According to ML-r2SCAN+rVV10, amorphous Al0.55Ti0.2P0.14Bi0.11Ox (remark: a learned potential made the glass) has a mass per unit volume of 3.90 g/cc.

According to ML-r2SCAN+rVV10, amorphous Te0.56S0.26B0.11Co0.07 (remark: a learned potential made the glass) has a mass per unit volume of 4.67 g/cc.

At the ML-r2SCAN+rVV10 level, amorphous Mg88Sn7Hf5 oxide (remark: a learned potential made the glass) shows a mass per unit volume of 3.89 g/cc.

According to ML-r2SCAN+rVV10, amorphous Si60Al32P8 oxide (remark: a learned potential made the glass) has a mass per unit volume of 2.37 g/cc.

At the ML-r2SCAN+rVV10 level, amorphous indium gallium tin oxide (Ga/(In+Ga+Sn) = 0.33, Sn/(In+Ga+Sn) = 0.17) (remark: a learned potential made the glass) shows a mass per unit volume of 6.38 g/cc.

According to ML-r2SCAN+rVV10, amorphous Se0.58As0.28Ge0.14 (remark: a learned potential made the glass) has a mass per unit volume of 4.30 g/cc.

According to ML-r2SCAN meta-GGA, amorphous Ni74P26 (remark: a learned potential made the glass) has a mass per unit volume of 7.86 g/cc.

At the ML-r2SCAN+rVV10 level, amorphous In60Mg37W3 oxide (remark: a learned potential made the glass) shows a mass per unit volume of 5.85 g/cc.

According to ML-r2SCAN+rVV10, amorphous Ta0.47Hf0.4Zr0.13Ox (remark: a learned potential made the glass) has a mass per unit volume of 8.14 g/cc.

At the ML-r2SCAN+rVV10 level, amorphous Sc0.36Zr0.25Hf0.2Ti0.19Ox (remark: a learned potential made the glass) shows a mass per unit volume of 5.56 g/cc.

According to ML-r2SCAN+rVV10, amorphous Al0.29Ti0.27Hf0.22Pb0.22Ox (remark: a learned potential made the glass) has a mass per unit volume of 6.28 g/cc.

According to ML-r2SCAN+rVV10, amorphous Si25As29Se46 (remark: a learned potential made the glass) has a mass per unit volume of 3.65 g/cc.

At the ML-r2SCAN+rVV10 level, amorphous In83Fe17 oxide (remark: a learned potential made the glass) shows a mass per unit volume of 6.67 g/cc.

According to ML-r2SCAN+rVV10, amorphous Al56Sr44 oxide (remark: a learned potential made the glass) has a mass per unit volume of 3.69 g/cc.

According to ML-r2SCAN meta-GGA, amorphous Co0.84P0.12Ga0.04 (remark: a learned potential made the glass) has a mass per unit volume of 8.42 g/cc.

According to ML-r2SCAN+rVV10, amorphous Al0.58Si0.19B0.16Ca0.07Ox (remark: a learned potential made the glass) has a mass per unit volume of 2.74 g/cc.

According to ML-r2SCAN+rVV10, amorphous Zn0.4Sn0.34Al0.14Ge0.12Ox (remark: a learned potential made the glass) has a mass per unit volume of 5.59 g/cc.

At the ML-r2SCAN+rVV10 level, amorphous silicon boron oxynitride (Si0.6B0.4O1.137N0.442) (remark: a learned potential made the glass) shows a mass per unit volume of 2.22 g/cc.

According to ML-r2SCAN+rVV10, amorphous Zr65Si15Nb13Bi7 oxide (remark: a learned potential made the glass) has a mass per unit volume of 5.17 g/cc.

According to ML-r2SCAN+rVV10, amorphous Si0.66W0.19Nb0.15Ox (remark: a learned potential made the glass) has a mass per unit volume of 3.24 g/cc.

According to ML-r2SCAN+rVV10, amorphous Bi68Ta32 oxide (remark: a learned potential made the glass) has a mass per unit volume of 8.48 g/cc.

At the ML-r2SCAN meta-GGA level, amorphous Co0.81Zr0.19 (remark: a learned potential made the glass) shows a mass per unit volume of 8.35 g/cc.

At the ML-r2SCAN+rVV10 level, amorphous SiTiOx (Si:Ti = 70:30) (remark: a learned potential made the glass) shows a mass per unit volume of 2.53 g/cc.

According to ML-r2SCAN+rVV10, amorphous Se0.72Ge0.21In0.07 (remark: a learned potential made the glass) has a mass per unit volume of 4.38 g/cc.

At the ML-r2SCAN+rVV10 level, amorphous Zr0.73Nb0.27Ox (remark: a learned potential made the glass) shows a mass per unit volume of 5.31 g/cc.

At the ML-r2SCAN+rVV10 level, amorphous Hf0.63Nb0.19Ti0.18Ox (remark: a learned potential made the glass) shows a mass per unit volume of 7.55 g/cc.

At the ML-r2SCAN+rVV10 level, amorphous Te0.57Se0.24Ge0.14Zn0.05 (remark: a learned potential made the glass) shows a mass per unit volume of 5.18 g/cc.

According to ML-r2SCAN+rVV10, amorphous titanium lanthanum oxynitride (Ti0.79La0.21O1.378N0.345) (remark: a learned potential made the glass) has a mass per unit volume of 4.68 g/cc.

At the ML-r2SCAN+rVV10 level, amorphous Mo68Sr20Zr12 oxide (remark: a learned potential made the glass) shows a mass per unit volume of 4.85 g/cc.

According to ML-r2SCAN+rVV10, amorphous Se0.39Ge0.35Ni0.26 (remark: a learned potential made the glass) has a mass per unit volume of 5.35 g/cc.

At the ML-r2SCAN+rVV10 level, amorphous Se0.71S0.24P0.05 (remark: a learned potential made the glass) shows a mass per unit volume of 3.58 g/cc.

According to ML-r2SCAN+rVV10, amorphous zirconium strontium scandium oxynitride (Zr0.88Sr0.09Sc0.03O1.378N0.345) (remark: a learned potential made the glass) has a mass per unit volume of 5.36 g/cc.